These calculated values have been blurred a little, so none is exact.

The electron barrier for hexagonal YSi2(10-10)/cubic Y3Al5O12(100) (remark: this method failed a lab check: a barrier's change between two metals on one substrate), according to approximate r2SCAN+rVV10 with HSE06 band edges, is about 1.59 eV.
Density functional theory with approximate HSE06 with spin–orbit coupling puts the hole barrier from the first layer into the second for AlSb/In0.4375Al0.5625As0.1875Sb0.8125, coherently strained to (001)-oriented GaSb at about -0.1 eV.
Q: What is the approximate r²SCAN energy relative to the main interface site (in place of Si, in the first atomic layer of Si) for N in place of Ge or Si at the interface of Si0.75Ge0.25 on Si(110) (1.19×10¹⁴ per cm²) (remark: another sort of site lies lower; the alloy is an ordered stand-in)? A: about 0.28 eV.
Evaluating the shift of the electron barrier for substitutional Se on Si site 1 of plane 2, with 4 Si nearest neighbors, in sample 2 of an amorphous Ti0.33Si0.67 contact to Si with approximate r2SCAN (VASP, relaxed) gives -0.49 eV.
We consider diffusion of the S_O-Va_O complex in ZnO (net charge 0) (remark: In r2SCAN, at the highest saddle, a mostly filled level lies 0.18 eV above the host's conduction edge, so with that method's gap the defect may not hold this charge there), for which the approximate HSE06 migration barrier (within the (0 0 1) plane) is 2.47 eV.
In this work, the valence offset (film less substrate) for the tetragonal Cu2ZnGeS4(001)/cubic YN(100) heterointerface at the approximate r2SCAN+rVV10 with HSE06 band edges level is -0.33 eV.
